Estimates, from a fitted model

For each compound: ML-estimated θ_D [K]; ML-estimated highest phonon frequency ω_max [cm⁻¹]; ML-estimated thermal conductivity λ [W/m·K]; ML-estimated melting point [K]; ML-estimated volume per atom V₀ [Å³ per atom]
Na8SnP4 | 311, 320, 1.46, 1068, 24.7
Gd3.6La0.4RhMg (#216) | 176, 210, 1.02, 1095, 27.9
CaCr2As2 | 274, 280, 17.9, 1530, 18.70
HfNb2B4 | 689, 760, 63, 3097, 10.66
YbNi2Al9 | 441, 390, 29.7, 1343, 16.40
K16Sn3Bi11 | 132, 160, 0.65, 824, 39.5